Neural-network predictions for possibly hypothetical materials (not calculations)

Y₆IrAg₅ (Cmmm, orthorhombic) was studied in ML-DFT (r2SCAN), where its product of bulk resistivity and mean free path (ρ_0λ) along the optimal axis equals 13.5 ×10⁻¹⁶ Ω m².
Cd4OSe3 (R3m) was studied in ML-r2SCAN+rVV10 and r2SCAN, where its Fröhlich electron-phonon coupling parameter for holes equals 1.09.
Within ML-DFT (r2SCAN), ordered Sr₀.₅Ca₁.₅Ge (Pmc2₁, orthorhombic) is found to have an energy spacing of the two uppermost valence bands of 0.029 eV.
Within ML-r2SCAN+rVV10, Ta₁₆As₃W₃Se₁₄S₆ (Amm2, orthorhombic) is found to have a product of bulk resistivity and mean free path (ρ_0λ) along the optimal axis of 35.0 ×10⁻¹⁶ Ω m².
K₃YAc₂S₆ (C2/m, monoclinic) was studied in ML-r2SCAN with spin–orbit coupling, where its coefficient α of the SOC-induced valence-band spin splitting equals 0.0000 eV Å.
Within ML-r2SCAN+rVV10, Li2ZrTe3 (P21/m) is found to have a width of the photon-energy range with hyperbolic dispersion of 0.000 eV.
Y₂₀SeS₃F₁₆ (I4/m, tetragonal) was studied in ML-DFT (r2SCAN), where its interband part of Im ε(ω) at a photon energy of 1.5 eV equals 13.5.
Ti₃Ho₄ (R-3, rhombohedral) was studied in ML-DFT (r2SCAN), where its highest plasma frequency ω_p in any direction equals 1.75 eV.
RbLiTe (P4/nmm, tetragonal) (at 300 K) was studied in ML-DFT (r2SCAN), where its volumetric heat capacity at constant volume equals 1.21 MJ/(m³ K).
BaRhZn (P2₁3, cubic) was studied in ML-DFT (r2SCAN), where its phonon zero-point energy E_ZP equals 20.3 meV per atom.
In₇Ga₄ (P-6m2, hexagonal) was studied in ML-DFT (r2SCAN), where its lightness (L*) equals 94.3.
Y₂BeN (P6₃/mmc, hexagonal) was studied in ML-DFT (r2SCAN), where its dielectric loss factor ε″ at 633 nm wavelength equals 7.8.